Output of a DFT surrogate for known or invented materials (not first-principles results):

Crystal; Theory; Remark; Result
In0.3125Ga0.6875As–In0.3125Al0.4375Ga0.25As heterointerface, strained to InP (110); ML-HSE06+SOC; this method failed a lab check; conduction band step from In0.3125Ga0.6875As to In0.3125Al0.4375Ga0.25As 0.44 eV
Zn0.4375Cd0.1875Mg0.375Se0.5625Te0.4375–Zn0.0625Cd0.5625Mg0.375Se heterointerface, strained to InP (001); ML-HSE06+SOC; this method failed a lab check; conduction band step from Zn0.4375Cd0.1875Mg0.375Se0.5625Te0.4375 to Zn0.0625Cd0.5625Mg0.375Se -0.53 eV
AlAs–Si0.90625Sn0.09375 heterointerface, strained to GaAs (110); ML-HSE06+SOC; this method failed a lab check; conduction band step from AlAs to Si0.90625Sn0.09375 -0.32 eV
GaP0.9375Sb0.0625–GaAs0.4375P0.5625 heterointerface, strained to GaAs0.25P0.75 (110); ML-HSE06+SOC; this method failed a lab check; conduction band step from GaP0.9375Sb0.0625 to GaAs0.4375P0.5625 0.04 eV
CdO–Mg0.375Zn0.625O heterointerface, strained to In0.25Ga0.75N (0001); ML-HSE06+SOC; this method failed a lab check; conduction band step from CdO to Mg0.375Zn0.625O 1.60 eV
Si0.6875Ge0.28125Sn0.03125/Si0.875Ge0.0625Sn0.0625 on Si(001); ML-HSE06+SOC; this method failed a lab check; conduction band step from Si0.6875Ge0.28125Sn0.03125 to Si0.875Ge0.0625Sn0.0625 -0.09 eV
Si0.28125Ge0.59375Sn0.125–Si heterointerface, strained to Ge (001); ML-HSE06+SOC; this method failed a lab check; conduction band step from Si0.28125Ge0.59375Sn0.125 to Si -0.78 eV
In0.625Al0.375As0.3125P0.6875–Zn0.875Cd0.125S0.3125Se0.6875 heterointerface, strained to GaAs (001); ML-HSE06+SOC; this method failed a lab check; conduction band step from In0.625Al0.375As0.3125P0.6875 to Zn0.875Cd0.125S0.3125Se0.6875 -0.22 eV